Surrogate-model predictions

## film of V<sub>2</sub>AlC(0001) on Na(111)
estimated r2SCAN+rVV10 results
work of interfacial separation: 1.48 J/m²

## film of Sr<sub>2</sub>Nb<sub>5</sub>O<sub>9</sub>(001) on BaZrO<sub>3</sub>(100)
estimated r2SCAN+rVV10 results
remark: this method failed a lab check: work of separation
work of interfacial separation: 2.71 J/m²

## film of PrHg(100) on Bi<sub>2</sub>Se<sub>3</sub>O<sub>10</sub>(100)
estimated r2SCAN+rVV10 results
remark: this method failed a lab check: work of separation
work of interfacial separation: 5.08 J/m²

## film of WB<sub>2</sub>(0001) on TiB<sub>2</sub>(10-11)
estimated r2SCAN+rVV10 results
work of interfacial separation: 5.17 J/m²